# Predictions of a model fitted to DFT for real and hypothetical materials

With ML-r²SCAN, we obtain for the (001) surface plane of Pd5TbGe2 (I4/mmm) a carbon adsorption energy calculated with the r²SCAN functional of 3.43 eV.
Calculations on YNa<sub>9</sub>Sn<sub>2</sub> (001) (#127) with ML-RPBE yield a RPBE adsorption energy of CO of -0.46 eV.